Output of a DFT surrogate (not first-principles results):

AsCa2Na2P (#99), evaluated at temperature T = 300 K by ML-r2SCAN meta-GGA -> isotopically pure lattice thermal conductivity 2.0 W/(m K)
(001)-oriented Al5Mg4Re3 surface (#11) by ML-r2SCAN meta-GGA -> surface energy 1.3 J/m²